Estimates for ideal, clean interfaces

According to ML-r2SCAN+rVV10, Cmcm Sr3Sn2O7(100) on Ibam SiS2(010) has a work of separation of 0.31 J/m².

At the ML-r2SCAN+rVV10 level, TaN(10-10) [P-6m2]/AgScSe2(10-10) [P-3m1] (remark: this method failed a lab check: work of separation) shows a work of separation of 0.35 J/m².

According to ML-r2SCAN+rVV10, AlP(110) [F-43m]/Gd2Sn2O7(110) [Fd-3m] has a work of separation of 1.2 J/m².

At the ML-r2SCAN+rVV10 level, Fm-3m Pt(100) on Cmcm LaRh(010) shows a work of separation of 3.79 J/m².

At the ML-r2SCAN+rVV10 level, Nb3Se4(10-10) [P6_3/m]/Sr3SnO(100) [Pm-3m] shows a work of separation of 1.32 J/m².

According to ML-r2SCAN+rVV10, BaCu4S3(010) [Cmcm]/AgScSe2(10-10) [P-3m1] has a work of separation of 0.51 J/m².

At the ML-r2SCAN+rVV10 level, Mo2B(211) [I4/mcm]/Rh(100) [Fm-3m] shows a work of separation of 5.75 J/m².

At the ML-r2SCAN+rVV10 level, WO3(001) [P4/nmm]/Ta2O5(110) [C2/c] shows a work of separation of 0.3 J/m².

At the ML-r2SCAN+rVV10 level, I41/amd YSi2(101) on Im-3m Li(110) shows a work of separation of 1.76 J/m².

At the ML-r2SCAN+rVV10 level, the interface between Ce(001) and Si-terminated Ti3SiC2(0001) (remark: this method has passed no lab check, and failed one on pairs that react) shows a work of separation of 3.42 J/m².

According to ML-r2SCAN+rVV10, Pbcm PbO(100) on Pnma K2SO4(001) has a work of separation of 0.26 J/m².

According to ML-r2SCAN+rVV10, VN(100) [Fm-3m]/Ag3Sn(100) [Pmmn] has a work of separation of 1.1 J/m².